{"compound": "Ca6Ni5Sn", "space_group": "Immm", "method": "ML-r2SCAN meta-GGA", "predicted VBM–CBM gap [eV]": 0.00}